NaSbO$_{3}$/Sr$_{0.5}$Ca$_{0.5}$Hf$_{0.25}$Sn$_{0.75}$O$_{3}$ heterostructure grown on SrTiO$_{3}$(001) | an ML model of a dielectric-dependent hybrid with spin–orbit coupling (remark: this method failed a lab check) | ΔE$_{v}$ (NaSbO$_{3}$ relative to Sr$_{0.5}$Ca$_{0.5}$Hf$_{0.25}$Sn$_{0.75}$O$_{3}$) -0.20 eV
KNbO$_{3}$/SrGeO$_{3}$ heterostructure grown on SrTiO$_{3}$(001) | an ML model of a dielectric-dependent hybrid with spin–orbit coupling (remark: this method failed a lab check) | ΔE$_{v}$ (KNbO$_{3}$ relative to SrGeO$_{3}$) -0.22 eV